Machine-learning estimates, not calculations

Q: What does ML-r2SCAN+rVV10 give for a film of Hf₃AlN(010) on YF₃(010) (remark: this method failed a lab check: work of separation)?
A: The work of separation is 1.1 J m-2.

Task: estimate the ML-r2SCAN+rVV10 result for a film of CsCl(100) on rhombohedral CuAlO₂(011̄2).
Answer: work of separation 0.6 J m-2

Q: What does ML-r2SCAN+rVV10 give for FeB-type TiB(210) covered by Pd(111) (remark: this method has passed no lab check, and failed one on pairs that react)?
A: The work of separation is 4.8 J m-2.

Q: What does ML-r2SCAN+rVV10 give for a film of NdMg₂(111) on NbO(110)?
A: The work of separation is 2.2 J m-2.

Task: estimate the ML-r2SCAN+rVV10 result for P6/mmm TaB2(0001) on Fd-3m YPt2(110).
Answer: work of separation 4.5 J m-2

Q: What does ML-r2SCAN+rVV10 give for a film of TmTl(100) on NdSe₂(100) (remark: this method failed a lab check: work of separation)?
A: The work of separation is 2 J m-2.

Task: estimate the ML-r2SCAN+rVV10 result for R-3m PtCoO2(11-20) on P41212 TeO2(101) (remark: this method failed a lab check: work of separation).
Answer: work of separation 1.4 J m-2

Q: What does ML-r2SCAN+rVV10 give for a film of TiAl₃(112) on ZrS₃(001) (remark: this method failed a lab check: work of separation)?
A: The work of separation is 1.2 J m-2.

Q: What does ML-r2SCAN+rVV10 give for a film of Nb(100) on ScVO₄(110) (remark: this method failed a lab check: work of separation)?
A: The work of separation is 2.1 J m-2.

Task: estimate the ML-r2SCAN+rVV10 result for Pm-3m LuPd(110) on I4/mcm V5Si3(101).
Answer: work of separation 3.3 J m-2

Task: estimate the ML-r2SCAN+rVV10 result for rock salt-type NbN(001) covered by Ta(110) (remark: this method has passed no lab check, and failed one on pairs that react).
Answer: work of separation 3.3 J m-2

Task: estimate the ML-r2SCAN+rVV10 result for a film of V₃Si(110) on NbAu₂(101̄1).
Answer: work of separation 4.2 J m-2

Q: What does ML-r2SCAN+rVV10 give for a film of Cs₂PbCl₆(100) on La₂Sn₂O₇(100)?
A: The work of separation is 0.6 J m-2.

Task: estimate the ML-r2SCAN+rVV10 result for a film of NbAu₂(112̄0) on Ca(100).
Answer: work of separation 2.5 J m-2

Q: What does ML-r2SCAN+rVV10 give for a film of ErSb(100) on NaErS₂(101̄4) (remark: this method failed a lab check: work of separation)?
A: The work of separation is 0.6 J m-2.

Task: estimate the ML-r2SCAN+rVV10 result for a film of CdF₂(110) on GeSe(001).
Answer: work of separation 0.4 J m-2